Estimates for ideal, clean interfaces

SrPd$_{5}$(0001)/LiF(100) by surrogate r²SCAN+rVV10 (remark: this method failed a lab check: work of separation) -> W$_{sep}$ 0.49 J m⁻²
NbSb$_{2}$(001)/Cs$_{2}$S(001) by surrogate r²SCAN+rVV10 (remark: this method failed a lab check: work of separation) -> W$_{sep}$ 0.67 J m⁻²
TmAu(100)/GdTaO$_{4}$(11$\bar{1}$) by surrogate r²SCAN+rVV10 (remark: this method failed a lab check: work of separation) -> W$_{sep}$ 1.96 J m⁻²
Pm-3m VTc(110) on F-43m BAs(110) by surrogate r²SCAN+rVV10 (remark: this method failed a lab check: work of separation) -> W$_{sep}$ 3.35 J m⁻²